| formula | symmetry | system | functional | remark | result |
|---|---|---|---|---|---|
| crystalline NbTiC2 in contact with a-ZrO2, with 2 interfacial O atoms per nm² | - | - | ML-r2SCAN | a learned potential made the glass; this method failed a lab check | EWF 4.50 eV |
| Al4ZnAs4Te | Cmc21, No. 36 | 300 K | ML-r2SCAN | - | isotope-pure lattice thermal conductivity (LTC) 19.6 W/m·K |
| MgS | F-43m | Mg migration by the vacancy mechanism, charge: 2, path: the easiest | ML-r2SCAN on a learned potential's paths | - | migration energy barrier 0.84 eV |
| amorphous Ta53Zr34Ti13 oxide | - | - | ML-r2SCAN+rVV10 | a learned potential made the glass | elastic modulus (E) 107 GPa |